Nb3Ge (niobium-germanium) (P63/mmc), (10-10) face by ML-RPBE → adsorption energy of OH calculated with the RPBE functional -1.4 eV
Ni5GaSn (R3m), (0001) face by ML-RPBE → adsorption energy of OH calculated with the RPBE functional 0.1 eV
MnGa4Zn3 (R-3m), (01-18) face by an ML model of the study of adsorption in HSE06+D4 (starting from r2SCAN+rVV10's structures) → adsorption energy of sulfur from HSE06 with the D4 dispersion correction -1.2 eV
Ag3PS4 (silver tetrathiophosphate) (I-42m), (101) face by ML-RPBE → DFT-RPBE adsorption energy E_ads of H 1.0 eV
NiAgB (Fmmm), (131) surface by ML-r2SCAN → ΔE_O* (r2SCAN) -0.9 eV
W15S19 (P63/m), (10-10) face by ML-RPBE → DFT-RPBE adsorption energy E_ads of H -0.1 eV
Pt3Al2B2 (Cmmm), (111) face by ML-RPBE → DFT-RPBE adsorption energy E_ads of H -0.3 eV
Ba2ScP2 (Ibam), (101) face by an ML model of the study of adsorption in HSE06 (starting from r2SCAN's structures) → NH3 adsorption energy (HSE06) -0.9 eV
BaCaMg2 (P4/mmm), (110) face by an ML model of the study of adsorption in HSE06 (starting from r2SCAN's structures) → CO adsorption energy (HSE06) -1.1 eV
Sc9Pb2Sb (I4mm), (116) face by an ML model of the study of adsorption in HSE06 (starting from r2SCAN+rVV10's structures) → E_ads(S) from HSE06 -3.9 eV
Li7CaBi (P3m1), (0001) face by ML-r2SCAN → ΔE_N* (r2SCAN) -1.8 eV
CdAs2 (cadmium diarsenide) (Pna21), (010) face by an ML model of the study of adsorption in HSE06+D4 (starting from r2SCAN's structures) → adsorption energy of fluorine from HSE06 with the D4 dispersion correction -0.1 eV
Ta19C20 (P4/m), (111) surface by ML-RPBE → adsorption energy of NH2 calculated with the RPBE functional -0.5 eV
Ge4Te3S (Pmn21), (110) face by an ML model of the study of adsorption in HSE06 (starting from r2SCAN+rVV10's structures) → E_ads(O) from HSE06 1.3 eV
RhPdZnSn (F-43m), (110) face by ML-RPBE → DFT-RPBE adsorption energy E_ads of H -0.1 eV
Co2Sn3U3 (R-3), (10-11) surface by ML-RPBE → DFT-RPBE adsorption energy E_ads of N -1.3 eV
V3Ge (Pm-3n), (100) surface by ML-BEEF-vdW, on RPBE's structures → adsorption energy ΔE_N calculated with the BEEF-vdW functional -2.6 eV
Ca3Pd2AsSi2 (Cmcm), (001) surface by ML-r2SCAN → CO adsorption energy (r2SCAN) -1.2 eV
Cr5Ir4 (I4/m), (110) face by ML-RPBE → DFT-RPBE adsorption energy E_ads of S -2.1 eV
YCa (Pm-3m), (100) face by ML-RPBE → DFT-RPBE adsorption energy E_ads of Cl -3.1 eV
La5Co2Ni (I4/mcm), (001) face by ML-r2SCAN → CO adsorption energy (r2SCAN) -2.6 eV
YBi(BO3)2 (R-3), (0001) surface by ML-r2SCAN → H2O adsorption energy (r2SCAN) -0.7 eV
YZrPt (Pnma), (121) face by ML-RPBE → DFT-RPBE adsorption energy E_ads of C 1.3 eV
Mn4GaCo3 (I-4m2), (100) surface by ML-RPBE → adsorption energy of CO calculated with the RPBE functional -1.7 eV
Hf3GeBi (Cmcm), (100) face by an ML model of the study of adsorption in HSE06+D4 (starting from r2SCAN's structures) → adsorption energy of hydrogen from HSE06 with the D4 dispersion correction -1.4 eV
ZrRuGa (P4/nmm), (001) face by an ML model of the study of adsorption in HSE06 (starting from r2SCAN's structures) → E_ads(H) from HSE06 -0.3 eV
Pd2AuSi4 (R-3m), (20-25) face by ML-r2SCAN → H2O adsorption energy (r2SCAN) -0.7 eV
MnNi15Zn4 (P4/mmm), (103) face by ML-RPBE → DFT-RPBE adsorption energy E_ads of H -0.6 eV
Sr3Mg3In8 (Immm), (011) face by an ML model of the study of adsorption in HSE06 (starting from r2SCAN+rVV10's structures) → E_ads(O) from HSE06 -1.0 eV
SrSGe (Cmcm), (010) face by ML-RPBE → adsorption energy of NH2 calculated with the RPBE functional 0.2 eV
LaSnPt (Pbam), (010) face by ML-RPBE → adsorption energy of CO calculated with the RPBE functional -1.0 eV
UAg3HgGeTe4S3 (Imm2), (310) surface by ML-RPBE → adsorption energy of N2 calculated with the RPBE functional 1.0 eV